Surrogate-model predictions

| Compound | Symmetry | Case | Theory | Result |
|---|---|---|---|---|
| HfO2 | - | P substituting Hf and migrating via a Hf vacancy [-3], polar orthorhombic | estimated r2SCAN | diffusion barrier 2.45 eV |
| BAs | F-43m | interstitial nitrogen diffusion, zinc-blende, charge -3 | ML-estimated HSE06 | migration barrier 1.95 eV |